Estimates, from a fitted model

Columns: ML-estimated volume per atom [Å³ per atom]; ML-estimated formation enthalpy [eV atom⁻¹]; ML-estimated Hill shear modulus [gigapascals]; ML-estimated Debye θ [K]; ML-estimated melting point [K]
K3YV2Te8 is 34.7 -0.85 8 137 980
EuBi2 (P21/m) is 31.9 -0.74 19 138 1100
TiY2CdO6 is 12.56 -3.24 68 467 2000
Cd(HgP)2 is 22.4 -0.06 20 160 750
CuSi3O7 is 12.33 -2.71 41 511 1500
NaAlSi0.8Ge1.2O6 is 10.39 -2.73 77 656 1600
TiSiIr is 14.41 -1.00 110 372 2200
Rh2S9Cl6 is 24.4 -0.43 8 184 470
La3O4 is 16.88 -3.71 40 329 2400
CeTlGe is 25.9 -0.59 32 204 1400
Cs3SrBiAs4O14 is 18.40 -1.88 21 261 1200
Ta4BaO11 is 13.16 -3.21 40 304 1900
monoclinic NaSr3P4H8NO16 (C2/c, monoclinic) is 11.28 -2.23 24 406 1000
Sm2Mn6Mo4Se2O25 is 13.92 -2.15 32 354 1300